Learned estimates of DFT results:

According to ML-r2SCAN, Fe₈Ga₄V₃W (No. 8) has an elastic modulus c12 of 80 GPa.
At the ML-r2SCAN level, Ti21Mn12N32 (P-43m) shows a Debye temperature θ_D of 752 K.
At the ML-r2SCAN level, AlP₃O₉ (aluminum metaphosphate) (No. 147) shows a Fröhlich coupling constant α for electrons of 1.89.
At the ML-r2SCAN level, As₃CSc₈Se₄ (No. 166) shows a D(E_F) of 0.398 per eV per atom.
At the ML-r2SCAN+U level, GaLuMgO₄ (No. 2) (at a temperature of 300 K) shows a κ_ph with boundary scattering for 100 nm grains of 5.0 W/mK.
At the ML-r2SCAN+rVV10 level, Au3ZrFe4 (P1) shows a cohesive energy of 4.72 eV atom⁻¹.
At the ML-r2SCAN with HSE06's shift level, non-crystalline 37.9Ga<sub>2</sub>O<sub>3</sub>–38.6SiO<sub>2</sub>–23.4HfO<sub>2</sub> (mol%) (remark: a learned potential made the glass; this method failed a lab check) shows a n(633 nm) of 1.780.
According to ML-r2SCAN+rVV10, Ba₂MgS₃ (No. 62) has a Debye temperature θ_D of 286 K.
According to ML-r2SCAN, ZrTi7Ni5 (Imm2) has a cohesive energy of 5.06 eV atom⁻¹.
According to ML-r2SCAN, Er₃GaS₇Zn (No. 173) (remark: 4f levels left out) has a predicted dE_g^dir/d ln V of 1.01 eV.
At the ML-r2SCAN with spin–orbit coupling level, Cl₆GeNa₂Sn (No. 146) shows a spin-splitting coefficient α_VB of 0.0803 eV Å.
According to ML-r2SCAN with HSE06 band edges, a native sulfur interstitial (Sᵢ) in Hg₂MgS₃ (No. 36) (under the most favorable growth conditions for the defect) (remark: further charges may be stable) has a charge-state +2 formation energy (E_F at the VB maximum) of 0.06 eV.
At the ML-r2SCAN+rVV10 and HSE06 level, Br₃CuRb (No. 178) shows an index of refraction of 1.97.
According to ML-r2SCAN, In₇Pt₁₆Zr₆ (No. 225) has a magnetization M of 0.000 μB/atom.
According to ML-r2SCAN, F₆K₂MgZn (No. 123) has a r2SCAN band gap before spin-orbit correction of 5.86 eV.
At the ML-r2SCAN shifted to the HSE06 gap level, Ag2MnSnSe4 (I-42m) shows a refractive index at 589 nm (E ⊥ c) of 2.83.
At the ML-r2SCAN level, Pt3Cu (Pm-3m) shows a B/G of 3.12.
According to ML-r2SCAN, ordered AgAl₀.₈In₀.₂ (No. 123) has a cohesive energy of 3.04 eV atom⁻¹.
At the ML-r2SCAN+rVV10 level, SeTeU (No. 129) shows a universal anisotropy index A^U of 0.62.
According to ML-r2SCAN+U, BiCrO3 (C2/c) (at 300 K) has a κ_lat of 3.6 W/mK.
At the ML-r2SCAN level, AuFe₂Ti (No. 225) shows a logarithmic volume derivative of the magnetic moment of 1.08.
According to ML-r2SCAN+rVV10, Cs₂I₆NaSb (No. 225) has a tensile modulus of 21.5 GPa.
At the ML-r2SCAN+rVV10 level, ZnGe2SbAs3 (Cm) (at 300 K) shows a heat-capacity-weighted anharmonic phonon linewidth as a percentage of frequency of 0.75.
According to ML-r2SCAN+rVV10, ordered Mg₀.₇₅Cd₀.₂₅Te (No. 31) has a B/G of 3.08.